Surrogate-model predictions for materials that may not exist.

When the point defect Sb_Ge in Cu1 Dy3 Ge1 Se7 (space group P6₃, No. 173) is calculated with ML-r²SCAN with HSE06 band edges (remark: further charges may be stable; 4f levels left out), the transition level above valence band (+1/0) is 1.2 eV.
We ran ML-r²SCAN with HSE06 band edges on La on Ca's site in Ca4SiN4 (space group P21/c) (remark: further charges may be stable) and found that its transition level above valence band (+1/0) is 2.4 eV.
We ran ML-DFT-HSE06 on the point defect Snᵢ in La1 Se5 Sn3 Tl1 (space group R3m, No. 160) (remark: further charges may be stable) and found that its transition level above valence band (+1/0) is 0.7 eV.
We ran ML-DFT-HSE06 on the point defect Hᵢ in copper cadmium germanium selenide (space group I4̄2m, No. 121) (remark: further charges may be stable) and found that its transition level above valence band (+1/0) is 0.8 eV.
When the point defect S_F in fluorite calcium fluoride is calculated with ML-r²SCAN with HSE06 band edges (remark: further charges may be stable), the transition level above valence band (+1/0) is 3.7 eV.
When the point defect V_Cd in Be1 Cd1 Sb4 Si2 (space group I4̄, No. 82) is calculated with ML-r²SCAN+rVV10 with HSE06 band edges (remark: further charges may be stable), the transition level above valence band (+1/0) is 0.0 eV.
We ran ML-DFT-HSE06 on the point defect Nᵢ in Fe1 In1 N2 (space group Pmc2₁, No. 26) (remark: further charges may be stable) and found that its transition level above valence band (+1/0) is 1.2 eV.
When Al on Zn's site in BeZnGe2As4 (space group I-4) is calculated with ML-DFT-HSE06 (remark: further charges may be stable), the transition level above valence band (+1/0) is 1.3 eV.